Estimated by a model fitted to DFT

* I4/mcm Ta2Si(101) on P6/mmm AlB2(0001): estimated r2SCAN+rVV10 work of separation per unit area 4 J m-2